# Properties predicted by machine learning (not first-principles results)

Q: What does ML-r²SCAN give for La$_2$Pt$_4$Ga$_3$P (space group P$\bar{4}$m2)?
A: The reflectance (550 nm) is 49.2 %.

Task: estimate the ML-r²SCAN result for La$_2$RhPtZn$_4$ (space group Amm2).
Answer: reflectance (550 nm) 52.9 %

Q: What does ML-r²SCAN give for Na$_3$Sc$_3$VAs$_2$P$_3$ (space group I4/mmm)?
A: The reflectance (550 nm) is 34.8 %.

Q: What does ML-r²SCAN give for Ir2Pd3Mg (space group P-3m1)?
A: The reflectance (550 nm) is 68.4 %.

Task: estimate the ML-r²SCAN result for Ca$_2$RuAl$_3$ (space group P6$_3$/mmc).
Answer: reflectance (550 nm) 53.6 %

Q: What does ML-r²SCAN give for Ca$_2$Pd$_6$Ge (space group R$\bar{3}$m)?
A: The reflectance (550 nm) is 54.3 %.

Task: estimate the ML-r²SCAN result for EuAl$_2$ (space group P6/mmm).
Answer: reflectance (550 nm) 47.3 %

Q: What does ML-r²SCAN give for Ba$_7$Ga$_8$Si$_8$AuF$_{13}$ (space group P4/nmm)?
A: The reflectance (550 nm) is 39.2 %.